Estimated by a model fitted to DFT

We ran ML-predicted HSE06 on In on Ga's site next to interstitial N in zinc-blende GaSb [F-43m] and found that its complex binding energy ((In_Ga–N_i)^• formed from In_Ga^× + N_i^•, > 0 is attractive) is 0.07 eV. We ran ML-predicted HSE06 on the complex formed by Li on the Ga site and Si on the N site (Li_Ga–Si_N) in hexagonal GaN and found that its complex binding energy ((Li_Ga–Si_N)^• formed from Li_Ga^× + Si_N^•, > 0 is attractive) is 3.93 eV. We ran ML-HSE06 on the complex formed by Ba on the Ga site and Ta on the Ga site (Ba_Ga–Ta_Ga) in CuAu-I ordered In0.5Ga0.5As [P-4m2] (ordered alloy) and found that its complex binding energy ((Ba_Ga–Ta_Ga)^• formed from Ba_Ga′ + Ta_Ga^••, > 0 is attractive) is 0.59 eV. We ran ML-predicted HSE06 on the complex formed by substitutional As and substitutional Zn (As_Ge–Zn_Ge) in alpha-Ge and found that its complex binding energy (neutral pair from neutral constituents, > 0 is attractive) is 1.62 eV. When Lu on Hf's site next to interstitial Fe in monoclinic HfO2 [P21/c] is calculated with ML-predicted HSE06, the complex binding energy (neutral pair from neutral constituents, > 0 is attractive) is 3.56 eV. When the complex formed by As on the O site and the Al vacancy (As_O–V_Al) in corundum (Al2O3) is calculated with ML-predicted HSE06, the complex binding energy ((As_O–V_Al)′′′ formed from As_O^× + V_Al′′′, > 0 is attractive) is 1.17 eV. We ran estimated HSE06 on the complex formed by O on the Hf site and Sr on the Hf site (O_Hf–Sr_Hf) in ordered Hf0.5Zr0.5O2 [Pc] (ordered alloy) and found that its complex binding energy ((O_Hf–Sr_Hf)′′′ formed from O_Hf′ + Sr_Hf′′, > 0 is attractive) is 0.71 eV. We ran ML-estimated HSE06 on Al on Zn's site next to Nb on In's site in InGaZnO4 [P2/m] (an ordered alloy) and found that its complex binding energy ((Al_Zn–Nb_In)^••• formed from Al_Zn^• + Nb_In^••, > 0 is attractive) is -0.51 eV. We ran ML-estimated HSE06 on Sn on Sc's site next to interstitial Na in cubic Sc2O3 [Ia-3] and found that its complex binding energy (Fermi energy at the conduction band edge, > 0 is attractive) is 0.39 eV. We ran surrogate HSE06 on the complex formed by Si on the W site and Zr on the W site (Si_W–Zr_W) in tungstenite (WS2) [P6_3/mmc] and found that its complex binding energy (Fermi energy at the conduction band edge, > 0 is attractive) is -1.45 eV. We ran estimated HSE06 on the complex formed by Hf on the Mg site and Sr on the Mg site (Hf_Mg–Sr_Mg) in MgO [Fm-3m] and found that its complex binding energy (neutral pair from neutral constituents, > 0 is attractive) is 0.26 eV. We ran ML-estimated HSE06 on the complex formed by Pt on the C site and S on the Si site (Pt_C–S_Si) in 4H-SiC and found that its complex binding energy ((Pt_C–S_Si)′′ formed from Pt_C′′ + S_Si^×, > 0 is attractive) is 2.14 eV.